intermetallic CsPt(0 1 0) in Cmcm by ML-r2SCAN => work function 1.5 eV